Estimated by a model fitted to DFT

estimated r2SCAN+rVV10 gives the hexagonal BaAg<sub>5</sub>(10-10)/tetragonal PrSF(001) interface (remark: this method failed a lab check: work of separation) an ideal work of separation (W<sub>sep</sub>) of 0.97 J/m².
estimated r2SCAN+rVV10 predicts that the body-centered cubic Li(110)/cubic YH<sub>2</sub>(111) interface has an ideal work of separation (W<sub>sep</sub>) of 0.9 J/m².
estimated r2SCAN+rVV10 gives P21/m Nb2Se3(10-1) on P-4m2 InGaP2(100) [zincblende (110)] (remark: this method failed a lab check: work of separation) an ideal work of separation (W<sub>sep</sub>) of 0.41 J/m².
estimated r2SCAN+rVV10 gives Y(0001) on YOF(0001) (rhombohedral oxyfluoride structure) (remark: this method failed a lab check: a work of adhesion's change between two substrates) a separation work of 0.85 J/m².
estimated r2SCAN+rVV10 gives the tetragonal FePt(001)/orthorhombic Sb<sub>2</sub>S<sub>3</sub>(100) interface (remark: this method failed a lab check: work of separation) an ideal work of separation (W<sub>sep</sub>) of 2.38 J/m².
estimated r2SCAN+rVV10 gives the tetragonal CdSiAs<sub>2</sub>(101)/cubic SrS(100) interface an ideal work of separation (W<sub>sep</sub>) of 0.36 J/m².
estimated r2SCAN+rVV10 gives the orthorhombic GeAsSe(001)/SiO<sub>2</sub>(001) [P4<sub>1</sub>2<sub>1</sub>2] interface an ideal work of separation (W<sub>sep</sub>) of 0.22 J/m².
estimated r2SCAN+rVV10 gives the hexagonal YGa<sub>2</sub>(0001)/orthorhombic IrSi(011) interface an ideal work of separation (W<sub>sep</sub>) of 3.4 J/m².
estimated r2SCAN+rVV10 predicts that the body-centered cubic W(111)/hexagonal La(0001) interface has an ideal work of separation (W<sub>sep</sub>) of 3.49 J/m².
estimated r2SCAN+rVV10 predicts that the tetragonal Ni<sub>3</sub>P(110)/cubic TaC(100) interface has an ideal work of separation (W<sub>sep</sub>) of 2.38 J/m².
estimated r2SCAN+rVV10 predicts that the cubic InAs(100)/monoclinic BaBiO<sub>3</sub>(111) interface has an ideal work of separation (W<sub>sep</sub>) of 1.34 J/m².
estimated r2SCAN+rVV10 predicts that Pt<sub>3</sub>Sn(111) bonded to NiSi(210) (remark: this method has passed no lab check, and failed one on pairs that react) has a separation work of 3.15 J/m².
estimated r2SCAN+rVV10 gives the A15 Nb<sub>3</sub>Te(100)/cubic Si(110) interface (remark: this method failed a lab check: work of separation) an ideal work of separation (W<sub>sep</sub>) of 3.23 J/m².
estimated r2SCAN+rVV10 predicts that the tetragonal FeNi(001)/orthorhombic SiS<sub>2</sub>(110) interface (remark: this method failed a lab check: work of separation) has an ideal work of separation (W<sub>sep</sub>) of 1.11 J/m².
estimated r2SCAN+rVV10 predicts that the marcasite-type NiSb<sub>2</sub>(010)/scheelite-type CaZnF<sub>4</sub>(101) interface (remark: this method failed a lab check: work of separation) has an ideal work of separation (W<sub>sep</sub>) of 0.41 J/m².
estimated r2SCAN+rVV10 gives Re(0001) bonded to LaGaO<sub>3</sub>(100) (remark: this method failed a lab check: a work of adhesion's change between two substrates) a separation work of 1.76 J/m².
estimated r2SCAN+rVV10 gives the hexagonal BaAg<sub>5</sub>(11-21)/tetragonal TiAl<sub>3</sub>(101) interface an ideal work of separation (W<sub>sep</sub>) of 2.16 J/m².
estimated r2SCAN+rVV10 gives the hexagonal WN(0001)/tetragonal TaP(101) interface an ideal work of separation (W<sub>sep</sub>) of 5.05 J/m².
estimated r2SCAN+rVV10 gives the rhombohedral RbHoS<sub>2</sub>(0001)/trigonal SnSe<sub>2</sub>(0001) interface an ideal work of separation (W<sub>sep</sub>) of 0.34 J/m².
estimated r2SCAN+rVV10 predicts that the α-V<sub>3</sub>S(110)/NaCl-type TbAs(100) interface has an ideal work of separation (W<sub>sep</sub>) of 1.88 J/m².
estimated r2SCAN+rVV10 gives the tetragonal TaO<sub>2</sub>(100)/rhombohedral Sr<sub>2</sub>NBr(10-14) interface (remark: this method failed a lab check: work of separation) an ideal work of separation (W<sub>sep</sub>) of 0.65 J/m².
estimated r2SCAN+rVV10 predicts that P4/mmm TiAl(001) on Pm-3m ThRh3(111) has an ideal work of separation (W<sub>sep</sub>) of 4.53 J/m².
estimated r2SCAN+rVV10 predicts that the MgCu2-type HfMo<sub>2</sub>(110)/monoclinic Ta<sub>6</sub>S(10-1) interface has an ideal work of separation (W<sub>sep</sub>) of 5.2 J/m².
estimated r2SCAN+rVV10 predicts that Li(110) on NbSi2(11−21) (C40 structure) (remark: this method has passed no lab check, and failed one on pairs that react) has a separation work of 2.16 J/m².